These calculated values have been blurred a little, so none is exact.

When RuO2 on ZnS(110) (remark: this method failed a lab check: a barrier's change between two contacts on one III–V crystal; this method failed a lab check: a barrier's change between two nitrides or other such compounds on Si or Ge) is treated with approximate r²SCAN with HSE06 band edges, the hole barrier is 1.37 eV.
Turning to c-BN (110) covered by dinickel germanide (remark: this method failed its lab check), the approximate r²SCAN with HSE06 band edges hole barrier amounts to about 2.80 eV.
What does approximate r²SCAN with HSE06 band edges give for the hole barrier of a crystalline CuNi/a-ZrO₂ gate stack (remark: a learned potential made the glass; doubtful)? 3.4 eV.
According to approximate r²SCAN with HSE06 band edges, the hole barrier for a CdMo/a-HfO₂ gate stack (remark: a learned potential made the glass; doubtful) equals about 4.06 eV.
The approximate r²SCAN with HSE06 band edges number for the hole barrier of SiGe (110) covered by silver is 0.24 eV.
Based on approximate r²SCAN+rVV10 with HSE06 band edges, the hole barrier for hexagonal PtSb (101̄1)/monoclinic zirconium trisulfide (001) (remark: this method failed a lab check: a barrier's change between two metals on one substrate) is estimated at about 1.5 eV.
